Estimated by a model fitted to DFT

{"formula": "orthorhombic W2C(101)/rhombohedral Bi(0001) interface", "xc": "surrogate r2SCAN+rVV10", "work of separation (WoS) [J m-2]": 2.24}
{"formula": "Im-3m Mo(110) on Fd-3m YPt2(110)", "xc": "surrogate r2SCAN+rVV10", "work of separation (WoS) [J m-2]": 4.09}
{"formula": "Pm-3m CoGa(111) on P3121 BaZnO2(10-10)", "xc": "surrogate r2SCAN+rVV10", "remark": "this method failed a lab check: work of separation", "work of separation (WoS) [J m-2]": 1.9}
{"formula": "cubic ZrC(100)/hexagonal MnSb(10-11) interface", "xc": "surrogate r2SCAN+rVV10", "work of separation (WoS) [J m-2]": 1.86}
{"formula": "orthorhombic BaZnF4(010)/orthorhombic CsS(101) interface", "xc": "surrogate r2SCAN+rVV10", "work of separation (WoS) [J m-2]": 0.35}
{"formula": "cubic CoSi2(111)/monoclinic AlNbO4(20-1) interface", "xc": "surrogate r2SCAN+rVV10", "remark": "this method failed a lab check: work of separation", "work of separation (WoS) [J m-2]": 0.69}
{"formula": "tetragonal Ta2B(101)/orthorhombic Ni2Ge(100) interface", "xc": "surrogate r2SCAN+rVV10", "work of separation (WoS) [J m-2]": 4.66}
{"formula": "P63/mmc MnAs(10-11) on P63/mmc Pr(0001)", "xc": "surrogate r2SCAN+rVV10", "work of separation (WoS) [J m-2]": 2.57}